All results below come from a machine-learned surrogate that estimates what the named method would give; none is a calculation or measurement. Some random noise has been added.

Evaluating the pair binding energy (energy of the isolated neutral defects minus that of the neutral pair) for a complex of an extra O atom between lattice sites and Pd at a site normally held by Ge at nearest-neighbour separation in SiGe (F-43m) with ML-HSE06 gives about 0.7 eV.
We report the ML-HSE06 total binding energy (neutral cluster relative to all its separate neutral parts, positive if bound) for the Ga3AsV cluster in Si as 5.14 eV.
Turning to a single Fe interstitial at an interface site in the Pd/Si(001) stack (remark: an idealized interface), the ML-r2SCAN best-site segregation energy (interface minus semiconductor interior) amounts to -2.0 eV.
ML-r2SCAN | Ag(111) bonded to LaInO3(010) (orthorhombic perovskite structure) with an amount of S equivalent to 0.64 ML in between (remark: not checked against measurements) | work of separation (relaxed, with the impurity staying on whichever surface gives the lower energy) | 0.6 J/m2
At the ML-HSE06 level, the pair binding energy (neutral charge states, negative if unbound) for a single S atom replacing Si and Ta at a site normally held by Si side by side in SiGe, ordered as zinc blende (the real alloy is random) is about 1.15 eV.
ML-r2SCAN+rVV10 predicts the work of separation (relaxed separated slabs minus the joined interface, per unit area, with the impurity on its preferred side) for Re(0001) deposited over 4.9 atoms/nm² of O on tungsten carbide-type MoC(10-10) (remark: this method has passed no lab check, and failed one on pairs that react) to be about 2.9 J/m².
ML-r2SCAN segregation energy (dopant energy at the best interface site minus that inside the semiconductor) for a single Zn atom replacing Si located at the SiGe(001)/Ga boundary (remark: an idealized interface): -0.30 eV.
We report the ML-r2SCAN interface segregation energy (referenced to the dopant inside the semiconductor, negative if the best interface site attracts it) for the BeAu (relaxed from COD 1510595)/Si(111) heterointerface hosting the Sb-on-Si substitution (remark: an idealized interface) as -0.6 eV.
For the neutral-pair binding energy of Br on a host lattice site and Ga occupying one Ge site in adjacent positions in the Ge lattice, ML-HSE06 yields about 1.3 eV.
Q: What is the ML-HSE06 pairing energy (isolated neutral defects minus neutral pair, positive if bound) for W on the B sublattice with the Mn-on-B substitution as its nearest neighbour in cubic BN? A: 0.78 eV.
Checked the ML-r2SCAN solute segregation energy (energy with the dopant at its preferred interface site less that with it in the semiconductor) for the Nb3Rh/SiGe(110) heterointerface hosting the Nb interstitial (remark: an idealized interface) and got about -3.4 eV.
[ML-r2SCAN] The interfacial work of separation (both surfaces relaxed, impurity retained by the one that binds it more strongly) for an interface holding 8.2 F atoms per square nanometre between RuAl(110) and rock salt-type NaCl(110) (remark: not checked against measurements) is 0.0 J/m2.
